Estimated by a model fitted to DFT

Within estimated hybrid DFT (HSE06), an Ag-on-C substitution paired with a S-on-Si substitution in 4H-SiC (remark: shallow levels aren't counted) is found to have an E(+2/+1) - E_VBM of 0.42 eV. A F-on-O substitution paired with a Te-on-O substitution in monoclinic ZrO2 was studied in estimated hybrid DFT (HSE06) (remark: shallow levels aren't counted), where its E(+7/+5) - E_VBM equals 0.55 eV. A C-on-O substitution paired with an interstitial Li atom in cubic Sc2O3 was studied in estimated hybrid DFT (HSE06) (remark: shallow levels aren't counted), where its E(+1/0) - E_VBM equals 2.98 eV. A Hf-on-Ga substitution paired with a Sr-on-Ga substitution in wurtzite GaN was studied in ML-estimated hybrid DFT (HSE06), where its pairing energy for Hf_Ga^{+1} + Sr_Ga^{-1} ⇌ (Hf_Ga–Sr_Ga)^{0} (energy released on pairing) equals 0.54 eV. Hf on Be's site next to Si on O's site in wurtzite BeO [P63mc] was studied in surrogate hybrid DFT (HSE06), where its pairing energy for Hf_Be^{+2} + Si_O^{0} ⇌ (Hf_Be–Si_O)^{+2} (energy released on pairing) equals 1.55 eV. A Ge-on-Al substitution paired with an interstitial vanadium atom in theta-Al2O3 [No. 12] was studied in ML-estimated hybrid DFT (HSE06) (remark: shallow levels aren't counted), where its E(+3/+2) - E_VBM equals 2.77 eV. Within surrogate hybrid DFT (HSE06), a W-on-Hf substitution paired with an interstitial Ni atom in m-HfO2 is found to have a pairing energy for W_Hf^{-1} + Ni_i^{0} ⇌ (W_Hf–Ni_i)^{-1} (energy released on pairing) of 0.74 eV. Within ML-estimated hybrid DFT (HSE06), a Fe-on-Ga substitution paired with a W-on-Ga substitution in beta-Ga2O3 (remark: shallow levels aren't counted) is found to have an E(+1/0) - E_VBM of 3.28 eV.